# Approximate values from a learned model for possibly hypothetical materials (not calculations)

We ran ML-r²SCAN+rVV10 with HSE06 band edges on the Ca3VN3 (001)/La2Pd2O5 (110) interface and found that its valence band step from the substrate to the film is 1.28 eV.
When La5Y2Al8Ga4Rh (P4/mmm, tetragonal) is calculated with ML-r²SCAN, the Drude plasma frequency is 3.02 eV.
When SrCrFe2O5 (Pmma) is calculated with ML-r²SCAN+U (remark: without LO-TO splitting), the highest optical phonon frequency at Γ is 714 cm⁻¹.
We ran ML-r²SCAN+rVV10 on Ag2CdGeSe2S2 (C2, monoclinic) and found that its predicted band gap E_g is 0.68 eV.